| Crystal | Space group | Method | Colour CIELAB (L*) |
|---|---|---|---|
| orthorhombic TiRhRu₁₄ | Cmmm | ML-r2SCAN | 88.7 |
| TaV4Al3 | Pmmm | ML-r2SCAN | 79.2 |
| monoclinic Ti₂RhPt | C2/m | ML-r2SCAN | 78.2 |
| monoclinic H₂RuZn₂ | C2/m | ML-r2SCAN | 73.1 |